formula	functional	remark	static relative permittivity
amorphous B73H27 at 1.820 g/cm³	ML-r2SCAN meta-GGA	a learned potential made the glass	9.7
amorphous Mo93Bi7 oxide	ML-r2SCAN meta-GGA	a learned potential made the glass	14.2
amorphous Pt50Si22Y21Zr7 oxide	ML-r2SCAN meta-GGA	a learned potential made the glass	12.9
amorphous hafnium silicon aluminum oxide (Si/(Hf+Si+Al) = 0.25, Al/(Hf+Si+Al) = 0.11)	ML-r2SCAN meta-GGA	a learned potential made the glass	12.9
amorphous Ge-Sb-As (33 at.% Sb and 17 at.% As, balance Ge)	ML-r2SCAN meta-GGA	a learned potential made the glass	28.6
amorphous B23.4Zr7.8Si7.8O50.7N10.4	ML-r2SCAN meta-GGA	a learned potential made the glass	6.87
amorphous Ni64Si36 oxide	ML-r2SCAN meta-GGA	a learned potential made the glass	8.2
amorphous As41Sn23Al18In18 oxide	ML-r2SCAN meta-GGA	a learned potential made the glass	11.0
amorphous Al-Zr-Ta-Nb-O (cation ratio Al:Zr:Ta:Nb = 82:7:7:4)	ML-r2SCAN meta-GGA	a learned potential made the glass	10.8
amorphous Y-Mg-O (cation ratio Y:Mg = 85:15)	ML-r2SCAN meta-GGA	a learned potential made the glass	17.6
amorphous silicon germanium tungsten titanium oxide (Si0.4Ge0.27W0.24Ti0.09O2.24)	ML-r2SCAN meta-GGA	a learned potential made the glass	6.03
amorphous silicon aluminum zirconium oxide (Si0.58Al0.39Zr0.03O1.805)	ML-r2SCAN meta-GGA	a learned potential made the glass	5.34
amorphous Bi50Si25Zn25 oxide	ML-r2SCAN meta-GGA	a learned potential made the glass	17.6
amorphous hafnium germanium titanium lanthanum oxide (Hf0.32Ge0.31Ti0.28La0.09O1.955)	ML-r2SCAN meta-GGA	a learned potential made the glass	16.5
amorphous zirconium hafnium lanthanum oxide (Zr0.42Hf0.37La0.21O1.895)	ML-r2SCAN meta-GGA	a learned potential made the glass	22.5
amorphous hafnium zinc indium oxide (Hf0.67Zn0.19In0.14O1.74)	ML-r2SCAN meta-GGA	a learned potential made the glass	18.3
amorphous B27Al27Zr24Si22 oxide	ML-r2SCAN meta-GGA	a learned potential made the glass	8.3
amorphous tantalum sodium aluminum oxide (Ta0.68Na0.24Al0.08O1.94)	ML-r2SCAN meta-GGA	a learned potential made the glass	15.4
amorphous zirconium lanthanum silicon oxide (Zr0.69La0.18Si0.13O1.91)	ML-r2SCAN meta-GGA	a learned potential made the glass	21.2
amorphous Si-P-C-B (30 at.% P, 23 at.% C and 5 at.% B, balance Si, ρ = 2.743 g/cm³)	ML-r2SCAN meta-GGA	a learned potential made the glass	17.0
amorphous yttrium scandium tantalum oxide (Y0.48Sc0.41Ta0.11O1.61)	ML-r2SCAN meta-GGA	a learned potential made the glass	20.1
amorphous Ga-Sn-O (cation ratio Ga:Sn = 85:15)	ML-r2SCAN meta-GGA	a learned potential made the glass	11.9
amorphous La50Ta40Y10 oxide	ML-r2SCAN meta-GGA	a learned potential made the glass	21.4
Zr₀.₄₂La₀.₃₃Hf₀.₂₅O₁.₃₅₇N₀.₃₁₈ glass	ML-r2SCAN meta-GGA	a learned potential made the glass	24.8